Values estimated by a neural network for materials that may not exist

crystal; space group; theory; first-order pressure coefficient of the electronic gap [meV/GPa]
Sr2SiO5; I4mm; ML-DFT (r2SCAN); 18
MgAu2(SeO4)4; Fdd2; ML-DFT (r2SCAN); 25
Cs2ThZnO4; P-1; ML-r2SCAN+rVV10; 79
BiPO4 (bismuth phosphate); I-4; ML-DFT (r2SCAN); 36
Ba3Fe2(PO4)4; P21/c; ML-r2SCAN+U; 23
Tl3Ag2GeI3Cl4; P2; ML-r2SCAN+rVV10; -104
CaLaCuSbO6; P1; ML-r2SCAN+U; -19
K3RaSi2As8; P42mc; ML-r2SCAN+rVV10; -27